| crystal | theory | remark | formation energy [eV/atom] |
|---|---|---|---|
| non-crystalline hafnium lanthanum barium oxynitride (Hf₀.₄₈La₀.₃₂Ba₀.₂O₀.₇₆₉N₀.₅₈) | ML-r2SCAN+rVV10 | a learned potential made the glass | -2.69 |
| non-crystalline SiZrOx (Si:Zr = 67:33) | ML-r2SCAN+rVV10 | a learned potential made the glass | -3.16 |
| a-Fe₀.₈₅B₀.₀₉C₀.₀₆ | ML-r2SCAN meta-GGA | a learned potential made the glass | 0.13 |
| amorphous Si25Se45S30 | ML-r2SCAN+rVV10 | a learned potential made the glass | -0.37 |
| non-crystalline Si₀.₆₂Zr₀.₂Nb₀.₁₈O₂.₀₉ | ML-r2SCAN+rVV10 | a learned potential made the glass | -3.05 |
| non-crystalline Se₀.₃₉Ge₀.₃₇Si₀.₂₄ | ML-r2SCAN+rVV10 | a learned potential made the glass | -0.08 |
| amorphous In82Co9Ge9 oxide | ML-r2SCAN+rVV10 | a learned potential made the glass | -1.79 |
| amorphous Ta71Te29 oxide | ML-r2SCAN+rVV10 | a learned potential made the glass | -2.52 |
| non-crystalline aluminum strontium silicon oxynitride (Al₀.₈₂Sr₀.₁Si₀.₀₈O₀.₉₉₃N₀.₃₃₁) | ML-r2SCAN+rVV10 | a learned potential made the glass | -2.70 |
| amorphous C51H31Si18 at 2.378 g/cm³ | ML-r2SCAN+rVV10 | a learned potential made the glass | 0.24 |
| amorphous Si73Ir27 oxide | ML-r2SCAN+rVV10 | a learned potential made the glass | -2.61 |
| melt-quenched amorphous Zr₀.₄₅La₀.₂₄Ta₀.₂Hf₀.₁₁Ox | ML-r2SCAN+rVV10 | a learned potential made the glass | -3.60 |
| non-crystalline silicon aluminum zirconium oxynitride (Si₀.₅₄Al₀.₃₈Zr₀.₀₈O₀.₉₄₃N₀.₅₇₈) | ML-r2SCAN+rVV10 | a learned potential made the glass | -2.32 |
| non-crystalline B₀.₄₉P₀.₃₈Ta₀.₁₃O₂.₀₁ | ML-r2SCAN+rVV10 | a learned potential made the glass | -2.50 |
| amorphous Ba15Te68Se17 | ML-r2SCAN+rVV10 | a learned potential made the glass | -0.30 |
| non-crystalline B₀.₅₄Fe₀.₄₂H₀.₀₄ (mass density 2.896 g cm⁻³) | ML-r2SCAN+rVV10 | a learned potential made the glass | 0.25 |